Surrogate-model predictions for possibly hypothetical materials (not simulated directly).

Q: What does ML-r2SCAN meta-GGA give for a-ZrO2 with a Pt3Pd metal gate (remark: a learned potential made the glass)?
A: The work of separation W_sep without relaxation is 1.42 J/m2.

Q: What does ML-r2SCAN meta-GGA give for crystalline MoZrN2 on amorphous HfO2 with 7 O/nm² between them (remark: a learned potential made the glass)?
A: The work of separation W_sep without relaxation is 4.13 J/m2.

Task: estimate the ML-r2SCAN meta-GGA result for crystalline TaTc on amorphous Al2O3 with 7 O/nm² between them (remark: a learned potential made the glass).
Answer: work of separation W_sep without relaxation 2.08 J/m2

Q: What does ML-r2SCAN meta-GGA give for Re3Cu on amorphous HfO2 (remark: a learned potential made the glass)?
A: The work of separation W_sep without relaxation is 2.04 J/m2.

Task: estimate the ML-r2SCAN meta-GGA result for a-HfSiO4 with a CdRu metal gate, with 4.5 interfacial O atoms per nm² (remark: a learned potential made the glass).
Answer: work of separation W_sep without relaxation 1.55 J/m2

Task: estimate the ML-r2SCAN meta-GGA result for a-HfO2 with a HfSr metal gate (remark: a learned potential made the glass).
Answer: work of separation W_sep without relaxation 2.66 J/m2

Task: estimate the ML-r2SCAN meta-GGA result for BeSr on amorphous Al2O3 (remark: a learned potential made the glass).
Answer: work of separation W_sep without relaxation 2.45 J/m2

Q: What does ML-r2SCAN meta-GGA give for a-HfSiO4 with a Zr3Ti metal gate (remark: a learned potential made the glass)?
A: The work of separation W_sep without relaxation is 3.04 J/m2.

Q: What does ML-r2SCAN meta-GGA give for a-Al2O3 with a Sn3Cr metal gate (remark: a learned potential made the glass)?
A: The work of separation W_sep without relaxation is 0.43 J/m2.

Q: What does ML-r2SCAN meta-GGA give for Au3Sr on amorphous ZrO2 with 2 O/nm² between them (remark: a learned potential made the glass)?
A: The work of separation W_sep without relaxation is 2.29 J/m2.

Q: What does ML-r2SCAN meta-GGA give for a-Al2O3 with a Ru3Rh metal gate, with 2 interfacial O atoms per nm² (remark: a learned potential made the glass)?
A: The work of separation W_sep without relaxation is 1.58 J/m2.

Task: estimate the ML-r2SCAN meta-GGA result for a-Al2O3 with a largely disordered Ru3Rh metal gate (remark: a learned potential made the glass).
Answer: work of separation W_sep without relaxation 1.50 J/m2

Q: What does ML-r2SCAN meta-GGA give for PdV on amorphous ZrO2 (remark: a learned potential made the glass)?
A: The work of separation W_sep without relaxation is 2.41 J/m2.

Q: What does ML-r2SCAN meta-GGA give for a-HfO2 with a crystalline Cr3Al metal gate (remark: a learned potential made the glass)?
A: The work of separation W_sep without relaxation is 2.73 J/m2.

Task: estimate the ML-r2SCAN meta-GGA result for a-SiO2 with a Mo3Ir metal gate (remark: a learned potential made the glass).
Answer: work of separation W_sep without relaxation 1.62 J/m2

Q: What does ML-r2SCAN meta-GGA give for a-ZrO2 with a Sn3Ti metal gate, with 2 interfacial O atoms per nm² (remark: a learned potential made the glass)?
A: The work of separation W_sep without relaxation is 2.19 J/m2.

Q: What does ML-r2SCAN meta-GGA give for CoY on amorphous Al2O3 (remark: a learned potential made the glass)?
A: The work of separation W_sep without relaxation is 2.76 J/m2.

Task: estimate the ML-r2SCAN meta-GGA result for a-Al2O3 with a BiZr metal gate (remark: a learned potential made the glass).
Answer: work of separation W_sep without relaxation 0.67 J/m2

Q: What does ML-r2SCAN meta-GGA give for a-ZrO2 with a Fe3Ni metal gate, with 4.5 interfacial O atoms per nm² (remark: a learned potential made the glass)?
A: The work of separation W_sep without relaxation is 2.74 J/m2.

Q: What does ML-r2SCAN meta-GGA give for a-HfSiO4 with a Bi3Ir metal gate (remark: a learned potential made the glass)?
A: The work of separation W_sep without relaxation is 0.14 J/m2.

Task: estimate the ML-r2SCAN meta-GGA result for a-SiO2 with a TaCr metal gate (remark: a learned potential made the glass).
Answer: work of separation W_sep without relaxation 2.21 J/m2

Task: estimate the ML-r2SCAN meta-GGA result for a-Al2O3 with a crystalline Ni3W metal gate (remark: a learned potential made the glass).
Answer: work of separation W_sep without relaxation 2.03 J/m2

Task: estimate the ML-r2SCAN meta-GGA result for PbIr on amorphous HfO2 (remark: a learned potential made the glass).
Answer: work of separation W_sep without relaxation 0.25 J/m2

Task: estimate the ML-r2SCAN meta-GGA result for a-HfO2 with a BiY metal gate (remark: a learned potential made the glass).
Answer: work of separation W_sep without relaxation 1.96 J/m2

Task: estimate the ML-r2SCAN meta-GGA result for largely disordered Au3Cr on amorphous ZrO2 with 7 O/nm² between them (remark: a learned potential made the glass).
Answer: work of separation W_sep without relaxation 3.00 J/m2

Task: estimate the ML-r2SCAN meta-GGA result for a-Al2O3 with a CdCo metal gate (remark: a learned potential made the glass).
Answer: work of separation W_sep without relaxation 0.48 J/m2

Q: What does ML-r2SCAN meta-GGA give for Ta3Au on amorphous HfO2 (remark: a learned potential made the glass)?
A: The work of separation W_sep without relaxation is 2.59 J/m2.

Q: What does ML-r2SCAN meta-GGA give for a-HfO2 with a BeZr metal gate (remark: a learned potential made the glass)?
A: The work of separation W_sep without relaxation is 3.64 J/m2.

Task: estimate the ML-r2SCAN meta-GGA result for a-Al2O3 with a crystalline Hf3Ti metal gate (remark: a learned potential made the glass).
Answer: work of separation W_sep without relaxation 4.18 J/m2

Q: What does ML-r2SCAN meta-GGA give for a-ZrO2 with a crystalline WAlN2 metal gate, with 7 interfacial O atoms per nm² (remark: a learned potential made the glass)?
A: The work of separation W_sep without relaxation is 4.83 J/m2.

Task: estimate the ML-r2SCAN meta-GGA result for a-SiO2 with a BiNb metal gate (remark: a learned potential made the glass).
Answer: work of separation W_sep without relaxation 0.04 J/m2

Q: What does ML-r2SCAN meta-GGA give for a-SiO2 with a Cd3Sn metal gate (remark: a learned potential made the glass)?
A: The work of separation W_sep without relaxation is 0.07 J/m2.